| Formula | Method | Remark | W_sep [J/m2] |
|---|---|---|---|
| bilayer KC2H3O3 | ML-r²SCAN+rVV10 | this method failed a lab check | 0.223 |
| bilayer Re3Si4Cl | ML-r²SCAN+rVV10 | this method failed a lab check | 0.403 |
| two-layer Nb2Te3 slab | ML-r²SCAN+rVV10 | this method failed a lab check | 0.369 |
| two-layer BiAsS4 slab | ML-r²SCAN+rVV10 | this method failed a lab check | 0.248 |
| two-layer Ta2CrS6 slab | ML-r²SCAN+rVV10 | this method failed a lab check | 0.335 |
| two-layer ZrSSe slab | ML-r²SCAN+rVV10 | this method failed a lab check | 0.279 |
| bilayer NaReO2F4 | ML-r²SCAN+rVV10 | this method failed a lab check | 0.296 |
| bilayer SnSeS | ML-r²SCAN+rVV10 | this method failed a lab check | 0.250 |
| two-layer VRuTe4 slab | ML-r²SCAN+rVV10 | this method failed a lab check | 0.383 |
| two-layer In2S5 slab | ML-r²SCAN+rVV10 | this method failed a lab check | 0.380 |
| two-layer Ni2PS2 slab | ML-r²SCAN+rVV10 | this method failed a lab check | 0.382 |
| two-layer PdP2 slab | ML-r²SCAN+rVV10 | this method failed a lab check | 0.432 |
| bilayer NaCl(H2O)2 | ML-r²SCAN+rVV10 | this method failed a lab check | 0.443 |
| two-layer WS2 slab | ML-r²SCAN+rVV10 | this method failed a lab check | 0.344 |
| two-layer Au2S slab | ML-r²SCAN+rVV10 | this method failed a lab check | 0.357 |
| two-layer ZrNI slab | ML-r²SCAN+rVV10 | this method failed a lab check | 0.261 |
| two-layer CaPS3 slab | ML-r²SCAN+rVV10 | this method failed a lab check | 0.203 |
| two-layer LiS2Br slab | ML-r²SCAN+rVV10 | this method failed a lab check | 0.251 |
| two-layer V3TeI7 slab | ML-r²SCAN+rVV10 | this method failed a lab check | 0.233 |
| two-layer SiS slab | ML-r²SCAN+rVV10 | this method failed a lab check | 0.282 |
| two-layer CuC3NH4Br slab | ML-r²SCAN+rVV10 | this method failed a lab check | 0.231 |
| two-layer Na2Sn(OH)6 slab | ML-r²SCAN+rVV10 | this method failed a lab check | 0.434 |
| two-layer ZnAl2S4 slab | ML-r²SCAN+rVV10 | this method failed a lab check | 0.449 |
| two-layer GaTe slab | ML-r²SCAN+rVV10 | this method failed a lab check | 0.232 |
| two-layer SnI2 slab | ML-r²SCAN+rVV10 | this method failed a lab check | 0.186 |
| two-layer RbTc2O4F7 slab | ML-r²SCAN+rVV10 | this method failed a lab check | 0.281 |
| bilayer FeOCl | ML-r²SCAN+rVV10 | this method failed a lab check | 0.222 |
| two-layer MgSe2 slab | ML-r²SCAN+rVV10 | this method failed a lab check | 0.295 |
| bilayer LiTcO2F4 | ML-r²SCAN+rVV10 | this method failed a lab check | 0.287 |
| two-layer CuC2S2O6F6 slab | ML-r²SCAN+rVV10 | this method failed a lab check | 0.162 |
| bilayer SiCl2Se4 | ML-r²SCAN+rVV10 | this method failed a lab check | 0.220 |
| two-layer Pb3As2Te6 slab | ML-r²SCAN+rVV10 | this method failed a lab check | 0.349 |